Surrogate-model predictions

surrogate r2SCAN gives Ru-vacancy-assisted migration of Ru-site Al in hcp Ru in P6₃/mmc, No. 194 a migration barrier of 2.13 eV.
estimated r2SCAN gives interstitial Fe diffusion in monoclinic ZrO₂ in P2₁/c, No. 14 (q = +2) a migration barrier of 3.24 eV.
surrogate r2SCAN gives interstitial N diffusion in 4H-SiC in P6₃mc, No. 186 (q = +1) a migration barrier of 2.1 eV.
ML-predicted r2SCAN predicts that interstitial Ni diffusion in monoclinic HfO₂ in P2₁/c, No. 14 (q = +1) has a migration barrier of 2.63 eV.
surrogate r2SCAN predicts that He migration by the interstitial mechanism in TiC in Fm-3m (rock-salt) has a migration barrier of 0.97 eV.
ML-HSE06 gives interstitial Ru diffusion in garnet Y₃Al₅O₁₂ in Ia-3d, No. 230 (q = 0) a migration barrier of 0.99 eV.
surrogate r2SCAN predicts that interstitial Cu diffusion in ordered ferroelectric HfZrO₄ in Pc, No. 7 (q = +1) has a migration barrier of 1.17 eV.
ML-estimated r2SCAN gives As migration by the interstitial mechanism in SrTiO3 in I4/mcm (tetragonal, charge +5) a migration barrier of 1.9 eV.
estimated r2SCAN gives Mn migration by the interstitial mechanism in GaP in F-43m (zinc-blende, charge +2) a migration barrier of 0.84 eV.
ML-predicted r2SCAN predicts that interstitial Te diffusion in corundum Al₂O₃ in R-3c, No. 167 (q = -2) has a migration barrier of 2.05 eV.
estimated r2SCAN gives Bi migration by the interstitial mechanism in LiTaO3 in R3c (rhombohedral, charge +1) a migration barrier of 1.18 eV.
ML-predicted r2SCAN predicts that interstitial Pt diffusion in orthorhombic YF₃ in Pnma, No. 62 (q = +2) has a migration barrier of 1.98 eV.